Machine-learning estimates, not calculations

crystal & space group & system & theory & remark & result \\
\hline
zinc-blende boron nitride & #216 & vacancy-assisted diffusion of substitutional Re on B sites, -4 charge state & ML-estimated r2SCAN & - & migration barrier 3.49 eV \\
hexagonal lanthana & #164 & nearest-neighbor V$_\text{O}$–Be$_\text{i}$ pair & ML-HSE06 & - & pair binding energy (positive if bound) for V$_\text{O}$[-2] + Be$_\text{i}$[0] ⇌ (V$_\text{O}$–Be$_\text{i}$)[-2] 0.72 eV \\
wurtzite GaN & P63mc & Si on Ga's site next to a vacancy of N & surrogate HSE06 & - & pair binding energy (positive if bound) for Fermi energy at the valence band edge -1.58 eV \\
monoclinic zirconium dioxide & #14 & nearest-neighbor C$_\text{i}$–O$_\text{i}$ pair & estimated HSE06 & shallow levels aren't counted & trap level E$_t$ − E$_v$ (0/-1) 3.4 eV \\
zinc-blende gallium(III) arsenide & #216 & nearest-neighbor Be$_\text{Ga}$–Te$_\text{As}$ pair & ML-HSE06 & - & pair binding energy (positive if bound) for Fermi energy at the valence band edge 0.48 eV \\
wurtzite AlN & P63mc & Mn on Al's site next to O on N's site & ML-predicted HSE06 & - & pair binding energy (positive if bound) for Mn$_\text{Al}$[-1] + O$_\text{N}$[0] ⇌ (Mn$_\text{Al}$–O$_\text{N}$)[-1] 0.99 eV \\
zinc-blende GaP & F-43m & Be on Ga's site next to a vacancy of Ga & ML-estimated HSE06 & - & pair binding energy (positive if bound) for neutral defects 0.8 eV \\
bixbyite In2O3 & Ia-3 & Be on In's site next to Zr on In's site & surrogate HSE06 & - & pair binding energy (positive if bound) for Be$_\text{In}$[0] + Zr$_\text{In}$[+1] ⇌ (Be$_\text{In}$–Zr$_\text{In}$)[+1] 0.2 eV \\
α-quartz germania & - & nearest-neighbor N$_\text{O}$–Zn$_\text{Ge}$ pair & ML-HSE06 & - & pair binding energy (positive if bound) for N$_\text{O}$[0] + Zn$_\text{Ge}$[-2] ⇌ (N$_\text{O}$–Zn$_\text{Ge}$)[-2] 0.12 eV \\
hafnia & #29 & nearest-neighbor Y$_\text{Hf}$–Fe$_\text{i}$ pair & ML-HSE06 & - & pair binding energy (positive if bound) for neutral defects 3.42 eV \\
corundum aluminum oxide & #167 & vacancy-assisted diffusion of substitutional Re on Al sites, -4 charge state & surrogate r2SCAN & - & migration barrier 2.77 eV \\
hafnium orthosilicate & #141 & nearest-neighbor As$_\text{O}$–F$_\text{O}$ pair & ML-estimated HSE06 & shallow levels aren't counted & trap level E$_t$ − E$_v$ (+3/+2) 1.39 eV \\
rutile stannic oxide & #136 & nearest-neighbor Ag$_\text{Sn}$–B$_\text{Sn}$ pair & ML-estimated HSE06 & shallow levels aren't counted & trap level E$_t$ − E$_v$ (-2/-3) 2.07 eV \\
4H-silicon carbide & #186 & nearest-neighbor B$_\text{C}$–Li$_\text{i}$ pair & estimated HSE06 & shallow levels aren't counted & trap level E$_t$ − E$_v$ (+1/0) 0.2 eV \\
InGaZnO4 & P2/m & Nb on Ga's site next to a vacancy of In, an ordered alloy & surrogate HSE06 & - & pair binding energy (positive if bound) for neutral defects 4.93 eV \\
ordered Hf$_{0.5}$Zr$_{0.5}$O$_2$ & #7 & nearest-neighbor Al$_\text{Zr}$–B$_\text{Zr}$ pair, an ordered alloy & ML-HSE06 & - & pair binding energy (positive if bound) for Al$_\text{Zr}$[0] + B$_\text{Zr}$[0] ⇌ (Al$_\text{Zr}$–B$_\text{Zr}$)[0] 1.24 eV \\
cubic BAs & F-43m & Al on B's site next to interstitial Be & ML-predicted HSE06 & - & pair binding energy (positive if bound) for Al$_\text{B}$[0] + Be$_\text{i}$[0] ⇌ (Al$_\text{B}$–Be$_\text{i}$)[0] 0.06 eV \\
Co & P63/mmc & Te migration by the vacancy mechanism, hcp, on Co's site, paired with a vacancy of Co & ML-estimated r2SCAN & - & migration barrier 0.97 eV \\
monoclinic gallium(III) oxide & - & nearest-neighbor P$_\text{O}$–Sc$_\text{Ga}$ pair & ML-predicted HSE06 & - & pair binding energy (positive if bound) for P$_\text{O}$[+3] + Sc$_\text{Ga}$[0] ⇌ (P$_\text{O}$–Sc$_\text{Ga}$)[+3] -0.01 eV \\
wurtzite ZnO & P63mc & Ca on Zn's site next to Sn on Zn's site & ML-predicted HSE06 & shallow levels aren't counted & trap level E$_t$ − E$_v$ (+2/+1) 2.37 eV \\
2H-tungsten diselenide & - & nearest-neighbor P$_\text{Se}$–Na$_\text{i}$ pair & ML-HSE06 & - & pair binding energy (positive if bound) for P$_\text{Se}$[-1] + Na$_\text{i}$[+1] ⇌ (P$_\text{Se}$–Na$_\text{i}$)[0] 0.53 eV \\
zinc-blende ZnTe & - & nearest-neighbor Sn$_\text{Zn}$–H$_\text{i}$ pair & ML-predicted HSE06 & shallow levels aren't counted & trap level E$_t$ − E$_v$ (+3/+1) 0.19 eV \\
alpha-quartz silicon dioxide & - & nearest-neighbor Ge$_\text{Si}$–Lu$_\text{Si}$ pair & ML-estimated HSE06 & - & pair binding energy (positive if bound) for neutral defects 0.12 eV \\
LiTaO3 & R3c & Si migration by the interstitial mechanism, rhombohedral, charge +4 & ML-predicted r2SCAN & - & migration barrier 2.51 eV \\